Estimates from a network trained on simulations for known or invented materials:

Crystal & Symmetry & Functional & Remark & Result \\
\hline
β-Al0.25In0.25Ga1.5O3/β-Al1.5In0.5O3 on β-In0.25Ga1.75O3(−201) & - & an ML model of a dielectric-dependent hybrid + SOC & this method failed a lab check & hole barrier from the first layer into the second 0.2 eV \\
La$_2$Ir$_4$MnSe$_3$ & Fmm2, no. 42 & ML-DFT-r2SCAN & - & predicted band gap 0.0 eV \\